According to ML-r²SCAN, K3Sc2GaO6 (space group No. 12) has an effective mass of electrons of 0.7 mₑ. According to ML-r²SCAN, CaAsF5 (space group Pbcm) has an effective mass of electrons of 1.2 mₑ.